# Surrogate-model predictions for known or invented materials

formula; symmetry; case; functional; result
AgAs₂S₂Zn₃(010) surface; Pmmm; -; ML-RPBE; RPBE adsorption energy of COOH -0.11 eV
BiIr₅Sn₆(100) surface; I4mm; -; an ML model of the study of adsorption in HSE06 (starting from r2SCAN's structures); HSE06 ΔE_ads(O) 0.84 eV
AgCa₃IrPr(310) surface; P4₃32; -; ML-RPBE; RPBE adsorption energy of CH₃ 0.33 eV
ScPtGe; Pnma; (101) surface; an ML model of the study of adsorption in HSE06 (starting from r2SCAN's structures); HSE06 ΔE_ads(H) -0.48 eV
AgAlTa(100) surface; Amm2; -; ML-RPBE; RPBE-calculated oxygen adsorption energy ΔE_O* -0.98 eV
Co₂SiTa₃(111) surface; Fd3̄m; -; an ML model of the study of adsorption in HSE06 (starting from r2SCAN+rVV10's structures); HSE06 ΔE_ads(S) -3.43 eV
BFe₂Rh₆(311) surface; Fm3̄m; -; ML-RPBE; RPBE adsorption energy of OOH 2.94 eV
GeMo₂Si(101̄0) surface; P6̄m2; -; ML-DFT-r2SCAN; r2SCAN-calculated adsorption energy E_ads for CH₃ 0.08 eV
Ag2PtIn; P4/mmm; (102) surface; ML-RPBE; RPBE-calculated hydrogen adsorption energy ΔE_H* -0.14 eV
HfTi2Ge2; P4/mbm; (211) surface; ML-RPBE; RPBE adsorption energy of OH -2.19 eV
MnNiO₃(101̄1) surface; R3̄; -; ML-RPBE; RPBE-calculated carbon adsorption energy ΔE_C* 3.57 eV
Ag₇Au(311) surface; Fm3̄m; -; ML-RPBE; RPBE adsorption energy of OH 0.54 eV
P₂ScZr(110) surface; P4/mmm; -; an ML model of the study of adsorption in HSE06+D4 (starting from r2SCAN's structures); HSE06+D4 adsorption energy of sulfur -0.92 eV
Cr₆ErGe₆(100) surface; Amm2; -; an ML model of the study of adsorption in HSE06 (starting from r2SCAN's structures); HSE06 ΔE_ads(O) -1.44 eV
Ba2HfSnO6; Fm-3m; (221) surface; ML-BEEF-vdW, on RPBE's structures; H adsorption energy (BEEF-vdW) -0.43 eV
La₂Mg₅Sn₃(001) surface; P4/mmm; -; an ML model of the study of adsorption in HSE06+D4 (starting from r2SCAN's structures); HSE06+D4 adsorption energy of oxygen -1.72 eV